Compound, Space group, Method, Remark, Estimated bandgap [eV]
As2Te, C2/m, ML-HSE06 hybrid DFT, -, 0.00
Tl2MgBr8, C2/m, ML-HSE06 hybrid DFT, -, 2.14
F6LaMn, P42/m, ML-HSE06 hybrid DFT, -, 3.98
Cl12InNa2Pb2Sc, Imm2, ML-HSE06 hybrid DFT, -, 4.38
AlCoCrO4, Imma, ML-HSE06 hybrid DFT, -, 4.00
SrNi7F12, Cm, ML-HSE06 hybrid DFT, -, 2.47
HLuO, R-3m, ML-DD-r²SCANH, -, 5.08
AuBaSi, P-6m2, ML-HSE06 hybrid DFT, -, 0.00
GaO6OsRa2, Fm-3m, ML-HSE06 hybrid DFT, -, 2.10
Al4Se3Te, R3m, an ML model of an optimally tuned hybrid with spin-orbit coupling, -, 1.93
In2NiO4, P-421m, ML-HSE06 hybrid DFT, -, 2.07
Br6Cl3CsPb3Sn, Pna21, ML-HSE06+D3, -, 3.24
SrHfBr2O8, C2/m, ML-HSE06 hybrid DFT, -, 5.61
CaSn2S3, P-3m1, ML-HSE06 hybrid DFT, -, 0.86
Ba2CdIn5P7, P213, ML-HSE06 hybrid DFT, -, 1.44
F3H2MgNZn, Cmc21, ML-HSE06 hybrid DFT, -, 5.34
HgSe3Zn2, Cmc21, ML-HSE06 hybrid DFT, -, 1.51
Ag2BiCsPt8, C2/c, ML-HSE06 hybrid DFT, -, 0.00
BrGd3O8Si2, Ima2, ML-HSE06 hybrid DFT, -, 5.65
AlBS6Sn2Sr, Cmcm, ML-HSE06 hybrid DFT, -, 2.26
Cu3Nd4Sb8, Pban, ML-HSE06 hybrid DFT, 4f levels left out, 0.00
Cd4HgTe5, I-4, ML-HSE06 hybrid DFT, -, 1.22
O5TiY2, Cmc21, ML-HSEsol, -, 5.17
Cs2KInF6, Fm-3m, ML-HSE06 hybrid DFT, -, 7.87
S8Si3Zr, P21/c, ML-HSE06 hybrid DFT, -, 2.49
Cs3Na2P3Sb2Tl, C2/m, ML-HSE06 hybrid DFT, -, 0.79
Zn2Ti5O12, P-1, ML-PBE0, -, 5.08
Nb36O96Sr5Zn, Pm, ML-HSE06 hybrid DFT, -, 3.72
Br6Cs2TlY, Fm-3m, ML-HSE06 hybrid DFT, -, 4.51
CoITe, Pmmn, ML-HSE06 hybrid DFT, -, 0.00
Mo3Na2S4, P-1, ML-HSEsol, -, 1.98
C7HgNRh21Ti23, P21/m, ML-HSE06 hybrid DFT, -, 0.00